Estimates, from a fitted model

For each compound: ML-estimated thermal conductivity λ [W/(m K)]; ML-estimated Young's modulus [GPa]; ML-estimated formation enthalpy [eV/atom]; ML-estimated Debye temperature θ_D [K]
Be5TaAs5 10.4 148 -0.31 412
BiSnTe3 0.62 42.3 -0.23 156
BaMnSiSe4 1.05 41.6 -1.2 201
Cs2K2Eu10O17 (C2/c) 2.62 111 -3.1 306
Cu2Se5 (Pnma, orthorhombic) 3.98 53 -0.09 226
LaSbSe2S 0.87 57 -1.3 211
TlAs 3.90 51 0.00 171
SrSm2S4 (I-43d, cubic) 1.52 86 -2.4 283
YRh0.48Co5.52Ge6 14.7 243 -0.40 463
BaIn2SnS6 0.84 51 -1.1 229
Sr0.1Ba0.9B2F8 1.90 38.7 -3.5 278
Cs10Te3Se2 0.66 14.3 -1.3 106
LiAs3O8 6.5 128 -1.6 495
CsAg5(PS4)2 0.258 33.2 -0.46 191
Mn0.3Cd0.7Te 1.74 35.5 -0.50 157
Na4RuPtO6 3.28 104 -1.5 379